Q: What does ML-r2SCAN give for a ZrSi/amorphous HfO$_2$ stack, with 7 interfacial O atoms per nm² (remark: a learned potential made the glass)?
A: The ideal work of separation with unrelaxed surfaces is 3.12 J/m2.

Q: What does ML-r2SCAN give for a Mo$_3$In/amorphous Al$_2$O$_3$ stack, with 2 interfacial O atoms per nm² (remark: a learned potential made the glass)?
A: The ideal work of separation with unrelaxed surfaces is 1.50 J/m2.

Q: What does ML-r2SCAN give for a SbAl/amorphous SiO$_2$ stack (remark: a learned potential made the glass)?
A: The ideal work of separation with unrelaxed surfaces is 0.72 J/m2.

Q: What does ML-r2SCAN give for an Au$_3$Be/amorphous HfO$_2$ stack, with 4.5 interfacial O atoms per nm² (remark: a learned potential made the glass)?
A: The ideal work of separation with unrelaxed surfaces is 4.05 J/m2.